Within ML-RPBE, the orthorhombic Pb2O5Te (131) surface (space group #39) is found to have an E_ad of H using RPBE of 0.01 eV.
TiSi2(111) (Fddd)/CrO2(100) was studied in ML-r2SCAN+rVV10 (remark: this method failed a lab check), where its ideal work of separation (W_sep) equals 2.77 J/m^2.